Machine-learning estimates, not calculations

Crystal; Theory; Remark; Separation work [J m-2]
P63/mmc Re(10-11) on P63/mmc C(0001); ML-r2SCAN+rVV10; -; 0.99
GdAlO3(100)/trigonal SiO2(10-10); ML-r2SCAN+rVV10; -; 3.17
CuGaSe2(110)/YScO3(001); ML-r2SCAN+rVV10; -; 1.27
Ca2ZnN2(001)/Ca2Ta2O7(100); ML-r2SCAN+rVV10; -; 1.59
Cu2GeSe3(010)/ZrGeTe4(010); ML-r2SCAN+rVV10; -; 0.34
TiRe(100)/PtGeSe(100); ML-r2SCAN+rVV10; this method failed a lab check: work of separation; 3.39
Ni3B(001)/HgCdO2(100); ML-r2SCAN+rVV10; this method failed a lab check: work of separation; 1.94
IrO2(110)/Mn2Au(001); ML-r2SCAN+rVV10; -; 4.43